Estimates, from a fitted model

ML-estimated hardness H [GPa]:
BrH4H2AsSe4, 0.72
Fe0.92Ni0.08As, 7.0
Li0.85K0.15F, 0.95
Nb2PdC (P63/mmc), 7.1
HfMn4C5, 16.5
Nb0.9Rh0.1, 4.06
Nb0.8V0.2B2, 28.3
Li3Nb, 0.82
Sc2Ir2Rh4Tm, 5.4
Ni0.28Cr0.72, 6.1
Hf4Co4Si7 (I4/mmm, #139), 12.7
NdHo2VO7, 8.5
CrMnAlCoNi, 4.90
K2BiSb2S7, 0.79
V11Si8, 12.1
Hf0.67W0.33C, 24.4
Mo5NiNb2, 8.4
ZrTiN, 11.1
Ir2.77Au0.23Pb, 4.89
Nb7.96Co5.04, 10.1
SnCl4, 0.56
TiSn3, 2.11
Ca0.95Sr0.05O, 5.7
Ge3N3.88F0.12, 16.4